{"compound": "amorphous Hf-Ta-O-N (cation ratio Hf:Ta = 91:9, N/(N+O) = 0.43)", "method": "ML-r²SCAN+rVV10", "remark": "a learned potential made the glass", "formation energy [eV per atom]": -2.78}
{"compound": "monoclinic CuH2Mo2O8", "space_group": "P2_1/c", "system": "(011)-oriented surface", "method": "ML-r²SCAN+U+rVV10", "ionization potential [eV]": 8.44}
{"compound": "orthorhombic InS6Sm3", "space_group": "Pnnm", "system": "(121)-oriented surface", "method": "ML-DFT-r2SCAN", "remark": "4f levels left out", "ionization potential [eV]": 5.73}
{"compound": "HfW2 on top of Si (100)", "method": "ML-DFT-r2SCAN", "energy per unit interface area [J/m^2]": 0.31}
{"compound": "hexagonal In3Mg3Rh", "space_group": "P6_3/mmc", "method": "ML-DFT-r2SCAN", "shear modulus μ [GPa]": 24.2}
{"compound": "orthorhombic Ba2F9InNa", "space_group": "Pmm2", "method": "ML-DFT-HSE06", "optical permittivity ε_opt": 2.46}
{"compound": "amorphous Sc0.8Ho0.2O1.09N0.27 on GaN", "method": "ML-r²SCAN with hybrid band edges", "remark": "a learned potential made the glass; this method failed a lab check; 4f levels left out", "CBO (insulator relative to the semiconductor) [eV]": 1.26}
{"compound": "amorphous InSnWSiOx (In:Sn:W:Si = 52:31:10:7)", "method": "ML-r²SCAN+rVV10", "remark": "a learned potential made the glass", "mass density [g/cm3]": 6.53}
{"compound": "Li6Nb5VIn4Br2O22", "space_group": "P2/c", "method": "ML-DFT-r2SCAN", "formation energy from the elements [eV per atom]": -2.43}
{"compound": "rhombohedral KLaTe2 (11-20) on top of trigonal La2O2Se (01-11)", "method": "ML-r²SCAN+rVV10 with HSE06 band edges", "VBM of the film relative to the substrate [eV]": 0.75}
{"compound": "trigonal CaMg2Bi2 (0001) on top of cubic LaN (100)", "method": "ML-r²SCAN+rVV10 with HSE06 band edges", "VBM of the film relative to the substrate [eV]": 1.33}
{"compound": "orthorhombic Pd3S (111) deposited on α-BaCu2S2 (001)", "method": "ML-r²SCAN+rVV10 with HSE06 band edges", "remark": "this method failed a lab check", "electron barrier height [eV]": 1.57}
{"compound": "rhombohedral Ba3O6W", "space_group": "R-3", "system": "Li_{Ba} defect, growth conditions giving the lowest defect formation energy", "method": "ML-r²SCAN with HSE06 band edges", "remark": "further charges may be stable", "energy of defect formation with the Fermi level at the gap centre [eV]": 0.91}
{"compound": "tetragonal N35Ti28Zn", "space_group": "I4/m", "method": "ML-DFT-PBEsol", "bulk modulus [GPa]": 262}
{"compound": "tetragonal GaNi2SbSc2", "space_group": "I-42d", "system": "Va_{Sc} defect, growth conditions giving the lowest defect formation energy", "method": "ML-r²SCAN with HSE06 band edges", "remark": "further charges may be stable", "energy of defect formation with the Fermi level at the gap centre [eV]": 2.42}
{"compound": "RbY4Ge5", "space_group": "Cmcm", "system": "(010) surface", "method": "ML-DFT-PBEsol", "WF [eV]": 1.62}
{"compound": "cubic Al7Ni3", "space_group": "Im-3m", "system": "(111)-oriented surface", "method": "ML-DFT-r2SCAN", "ΔE_C* (r2SCAN) [eV]": 2.51}
{"compound": "cubic Bi3O6Y", "space_group": "Im-3m", "method": "ML-DFT-HSE06", "predicted bandgap [eV]": 3.10}
{"compound": "Bi (0001)/Mo2C (110) (ζ-Fe2N type)", "method": "ML-r²SCAN+rVV10", "remark": "this method failed a lab check", "work of separation [J/m^2]": 1.99}
{"compound": "amorphous Ga–Ge–S (31 at.% Ga, 38 at.% Ge and 31 at.% S)", "method": "ML-r²SCAN+rVV10", "remark": "a learned potential made the glass", "mass density [g/cm3]": 4.40}
{"compound": "hexagonal MgSc5Te4", "space_group": "P6/m", "method": "ML-DFT-r2SCAN", "intrinsic resistivity at 300 K [μΩ cm]": 99}
{"compound": "amorphous Ta–Se (24 at.% Ta and 76 at.% Se)", "method": "ML-r²SCAN with HSE06's shift", "remark": "a learned potential made the glass; this method failed a lab check", "predicted Tauc gap [eV]": 1.73}
{"compound": "Mg (0001)/Mo2N (001) (anti-anatase type)", "method": "ML-r²SCAN+rVV10", "remark": "this method failed a lab check", "work of separation [J/m^2]": 2.19}
{"compound": "amorphous In7As5Se80Ti8", "method": "ML-r²SCAN+rVV10", "remark": "a learned potential made the glass", "mass density [g/cm3]": 4.50}